The following values are all machine-learning estimates of the named functional's results, rather than calculations or measurements. Some random noise has been added.

As for a complex of a Ga-on-Si substitution and a Br-on-O substitution (Ga_{Si}–Br_{O}) in alpha-quartz silica, the binding energy Eb (neutral defects, positive means attraction) with ML-HSE comes out at 6.87 eV.
Method: ML-HSE; property: association energy (> 0 is attractive) for neutral pair from neutral constituents; structure: a Mg–Ru defect pair (Mg_W–Ru_i) in 2H-tungsten(IV) selenide (P63/mmc); value: 1.5 eV.
Using ML-HSE, we find that the complex binding energy (neutral pair from neutral constituents, positive means attraction) for a Li–Ag defect pair (Li_Si–Ag_Si) in 3C-SiC is 0.6 eV.
For a system consisting of a C–Ru defect pair (C_N–Ru_i) in alpha-gallium nitride, the ML-HSE binding energy (positive if they attract) (between neutral defects) is 3.5 eV.
What does ML-HSE give for the binding energy (positive if they attract) (between neutral defects) of a Sr–Te defect pair (Sr_Ge–Te_O) in tetragonal germanium(IV) oxide? about 3.1 eV.
For the Ag_B–Mn_i complex in zinc blende boron nitride, ML-HSE gives the E_bind for neutral defects (positive if bound) as 4.51 eV.
The pair binding energy (neutral pair from neutral constituents, isolated defects minus complex) that ML-HSE assigns to the Si_Ga–Pt_Ga center in zinc-blende gallium monoarsenide (#216) is about 0.4 eV.
Entry for a pair made of oxygen-site silicon and tin-site vanadium in rutile stannic oxide: ML-HSE E_bind (energy released on pairing) for neutral defects = about 1.1 eV.
The ML-HSE functional places the pair binding energy (energy of the isolated neutral defects minus that of the neutral pair) for nitrogen on the Se sublattice immediately neighbouring an added aluminum atom on top of the layer in monolayer MoSe2 at 2.91 eV.
ML-HSE puts the binding energy of the complex (neutral pair from neutral constituents, positive if bound) for the Li_Ce-V_Ce complex in ceria (CeO2) at -1.02 eV.
We consider a Mn interstitial defect adjacent to a Hf interstitial defect in 2H-tungsten diselenide (P6₃/mmc, #194), for which the ML-HSE pairing energy (neutral pair from neutral constituents, energy cost of separating the pair) is 0.94 eV.
Here the binding energy (positive if they attract) (between neutral defects) for Y on the Ti site adjacent to a W interstitial defect in tetragonal SrTiO₃ (#140) is given by ML-HSE as 3.2 eV.
The predicted association energy (isolated defects minus complex) for neutral pair from neutral constituents for the (B_{Al}–Re_{Al}) defect complex in alpha-aluminium oxide, using ML-HSE, is 1.4 eV.
The table lists the ML-HSE Eb for neutral pair from neutral constituents (positive = bound) for a vacancy of S next to As on S's site in 2H-WS2 (P63/mmc) as about 0.3 eV.
For a pair made of a missing O atom and S replacing O (v_{O}–S_{O}) in ordered Hf0.5Zr0.5O2 (Pc, compositionally ordered alloy), the ML-HSE binding energy (positive if they attract) (between neutral defects) is 0.8 eV.
We consider interstitial O adjacent to a Te atom occupying an O lattice site in rutile O2Ti, for which the ML-HSE pairing energy (isolated defects minus complex) for neutral defects is 2.0 eV.
For the complex binding energy for neutral pair from neutral constituents (energy cost of separating the pair) of a substitutional Se impurity at the N site next to a substitutional Bi impurity at the N site in zinc-blende BN, ML-HSE yields about 0.2 eV.
